Machine-learning estimates, not calculations

Q: What does ML-estimated r2SCAN+rVV10 give for Im-3m Ta(110) on R-3m CdCl2(0001) (remark: this method failed a lab check: work of separation)?
A: The work per unit area to separate the interface into two free surfaces is 1.53 J m-2.

Task: estimate the ML-estimated r2SCAN+rVV10 result for the TaC (100)/Cu₆Sn₅ (001) interface.
Answer: work per unit area to separate the interface into two free surfaces 1.75 J m-2

Task: estimate the ML-estimated r2SCAN+rVV10 result for the Ti₂AlC (0001)/cubic SrZrO₃ (100) interface (remark: this method failed a lab check: work of separation).
Answer: work per unit area to separate the interface into two free surfaces 2.04 J m-2

Q: What does ML-estimated r2SCAN+rVV10 give for the ZrGe (010)/FeNi (101) interface?
A: The work per unit area to separate the interface into two free surfaces is 3.26 J m-2.